Machine-learning estimates, not calculations

Within ML-DFT-HSE06, the (v_O + La_Ti) complex in rutile titanium(IV) oxide (No. 136) (remark: shallow levels aren't counted) is found to have a transition level above valence band (+1/0) of 3.13 eV.

The (Sr_Al + Mn_Al) complex in 2H-aluminium nitride was studied in estimated DFT-HSE06, where its binding energy (positive if they attract) (between neutral defects) equals 1.09 eV.

Diffusion of the Mn_Mg-v_Mg complex in MgO (magnesium monoxide) (No. 225) (rock-salt, q = +3) was studied in surrogate DFT-HSE06, where its migration barrier equals 3.36 eV.

The (Co_i + Se_As) complex in zinc-blende gallium monoarsenide (No. 216) was studied in surrogate DFT-HSE06, where its binding energy (positive if they attract) (Se_As(+1) + Co_i(+1) → Se_As–Co_i(+2)) equals -0.38 eV.

Diffusion of the Ta_Al-v_Al complex in Al2O3 (aluminium oxide) (No. 167) (corundum, q = -2) was studied in surrogate DFT-r2SCAN, where its migration barrier equals 2.66 eV.

Within surrogate DFT-r2SCAN, migration of the arsenic interstitial in ZrO2 (zirconium oxide) (No. 137) (tetragonal, q = -1) is found to have a migration barrier of 0.92 eV.

Within estimated DFT-HSE06, the (Li_Si + B_Si) complex in low quartz (silicon(IV) oxide) is found to have a binding energy (positive if they attract) (between neutral defects) of 2.37 eV.

La on Si's site next to interstitial Ni in HfSiO4 (I41/amd) was studied in estimated DFT-HSE06, where its binding energy (positive if they attract) (La_Si(+1) + Ni_i(+2) → La_Si–Ni_i(+3)) equals 0.81 eV.

Within ML-estimated DFT-HSE06, the (Fe_i + Ge_Ga) complex in monoclinic gallia is found to have a binding energy (positive if they attract) (Ge_Ga(+1) + Fe_i(0) → Ge_Ga–Fe_i(+1)) of -0.01 eV.

The (v_Zr + As_Hf) complex in HfZrO4 (hafnium zirconate) (No. 7) (an ordered alloy) was studied in ML-estimated DFT-HSE06 (remark: shallow levels aren't counted), where its transition level below conduction band (-1/-3) equals 3.86 eV.

Within estimated DFT-HSE06, the (Ti_Zn + Ag_Zn) complex in wurtzite zinc monoxide (No. 186) is found to have a binding energy (positive if they attract) (Ag_Zn(-1) + Ti_Zn(+2) → Ag_Zn–Ti_Zn(+1)) of 1.11 eV.

Within estimated DFT-HSE06, the (v_La + Sn_La) complex in rhombohedral lanthanum aluminum oxide (remark: shallow levels aren't counted) is found to have a transition level above valence band (-2/-4) of 4.26 eV.